Within ML-HSE06 + spin-orbit coupling, the interface of In$_{0.4375}$Al$_{0.375}$Ga$_{0.1875}$As with AlAsSb (Sb content 56.25%) on GaAs$_{0.6875}$Sb$_{0.3125}$(001) (remark: this method failed a lab check) is found to have an electron barrier from the first layer into the second of 0.36 eV.

the interface of In$_{0.3125}$Ga$_{0.6875}$As$_{0.4375}$P$_{0.5625}$ with GaPSb (Sb content 31.25%) on InP(001) was studied in ML-HSE06 + spin-orbit coupling (remark: this method failed a lab check), where its electron barrier from the first layer into the second equals 0.24 eV.

the interface of GaAs with In$_{0.125}$Al$_{0.625}$Ga$_{0.25}$P on AlAs$_{0.5}$P$_{0.5}$(001) was studied in ML-HSE06 + spin-orbit coupling (remark: this method failed a lab check), where its electron barrier from the first layer into the second equals -0.17 eV.

the interface of InGaAs (In content 43.75%) with AlAsP (P content 31.25%) on GaAs(001) was studied in ML-HSE06 + spin-orbit coupling (remark: this method failed a lab check), where its electron barrier from the first layer into the second equals 0.30 eV.

the interface of HgCdS (Hg content 43.75%) with InAsP (P content 31.25%) on InP(001) was studied in ML-HSE06 + spin-orbit coupling (remark: this method failed a lab check), where its electron barrier from the first layer into the second equals 0.29 eV.

Within ML-HSE06 + spin-orbit coupling, the interface of MgSTe (Te content 62.5%) with CdSSe (Se content 43.75%) on ZnTe(001) (remark: this method failed a lab check) is found to have an electron barrier from the first layer into the second of -1.46 eV.

the interface of AlAsP (P content 31.25%) with GaAsP (P content 43.75%) on ZnSe(001) was studied in ML-HSE06 + spin-orbit coupling (remark: this method failed a lab check), where its electron barrier from the first layer into the second equals 0.31 eV.

In0.5625Al0.4375As0.75Sb0.25/In0.8125Ga0.1875P on InP(110) was studied in ML-HSE06 + spin-orbit coupling (remark: this method failed a lab check), where its electron barrier from the first layer into the second equals -0.28 eV.

Within ML-HSE06 + spin-orbit coupling, the interface of SiGe (Ge content 87.5%) with InAsP (P content 75%) on Ge(110) (remark: this method failed a lab check) is found to have an electron barrier from the first layer into the second of -0.16 eV.

the interface of GeSn (Sn content 9.375%) with SiGe (Ge content 34.375%) on Si$_{0.6875}$Ge$_{0.3125}$(001) was studied in ML-HSE06 + spin-orbit coupling (remark: this method failed a lab check), where its electron barrier from the first layer into the second equals -0.21 eV.

Al0.625Ga0.375N/In0.375Al0.625N on GaN(0001) was studied in ML-HSE06 + spin-orbit coupling (remark: this method failed a lab check), where its electron barrier from the first layer into the second equals -1.15 eV.

Within ML-HSE06 + spin-orbit coupling, the interface of In$_{0.625}$Ga$_{0.375}$As$_{0.9375}$P$_{0.0625}$ with InAlP (In content 93.75%) on GaAs(001) (remark: this method failed a lab check) is found to have an electron barrier from the first layer into the second of 0.38 eV.

the interface of InGaAs (In content 50%) with InGaAs (In content 25%) on GaSb(001) was studied in ML-HSE06 + spin-orbit coupling (remark: this method failed a lab check), where its electron barrier from the first layer into the second equals 0.02 eV.

Within ML-HSE06 + spin-orbit coupling, the interface of GaP with Al$_{0.3125}$Ga$_{0.6875}$As$_{0.25}$P$_{0.75}$ on AlAs$_{0.75}$Sb$_{0.25}$(001) (remark: this method failed a lab check) is found to have an electron barrier from the first layer into the second of 0.11 eV.

the interface of ZnO with AlGaN (Al content 68.75%) on ZnO(0001) was studied in ML-HSE06 + spin-orbit coupling (remark: this method failed a lab check), where its electron barrier from the first layer into the second equals 1.14 eV.

Within ML-HSE06 + spin-orbit coupling, the interface of GaN with In$_{0.3125}$Al$_{0.5625}$Ga$_{0.125}$N on GaN(10−10) (remark: this method failed a lab check) is found to have an electron barrier from the first layer into the second of -0.28 eV.

Within ML-HSE06 + spin-orbit coupling, the interface of SiGe (Ge content 75%) with SiSn (Sn content 9.375%) on Si(001) (remark: this method failed a lab check) is found to have an electron barrier from the first layer into the second of -0.30 eV.

Within ML-HSE06 + spin-orbit coupling, GaAs0.125P0.875/Al0.25Ga0.75As on GaAs(001) (remark: this method failed a lab check) is found to have an electron barrier from the first layer into the second of 0.11 eV.

the interface of HgMgSe (Hg content 6.25%) with InP on InP(001) was studied in ML-HSE06 + spin-orbit coupling (remark: this method failed a lab check), where its electron barrier from the first layer into the second equals -0.55 eV.

Within ML-HSE06 + spin-orbit coupling, In0.75Al0.25P/InAs0.0625P0.9375 on MgS(001) (remark: this method failed a lab check) is found to have an electron barrier from the first layer into the second of -0.37 eV.

the interface of In$_{0.3125}$Ga$_{0.6875}$As$_{0.4375}$Sb$_{0.5625}$ with GaPSb (Sb content 93.75%) on InAs(001) was studied in ML-HSE06 + spin-orbit coupling (remark: this method failed a lab check), where its electron barrier from the first layer into the second equals 0.42 eV.

the interface of ZnCdSe (Zn content 37.5%) with InAlAs (In content 50%) on GaAs$_{0.625}$Sb$_{0.375}$(001) was studied in ML-HSE06 + spin-orbit coupling (remark: this method failed a lab check), where its electron barrier from the first layer into the second equals 0.46 eV.

the interface of InGaSb (In content 68.75%) with AlAsSb (Sb content 93.75%) on In$_{0.375}$Al$_{0.625}$As(001) was studied in ML-HSE06 + spin-orbit coupling (remark: this method failed a lab check), where its electron barrier from the first layer into the second equals 0.34 eV.

the interface of In$_{0.25}$Ga$_{0.75}$As$_{0.8125}$P$_{0.1875}$ with Al$_{0.6875}$Ga$_{0.3125}$As$_{0.1875}$P$_{0.8125}$ on GaAs(001) was studied in ML-HSE06 + spin-orbit coupling (remark: this method failed a lab check), where its electron barrier from the first layer into the second equals 0.03 eV.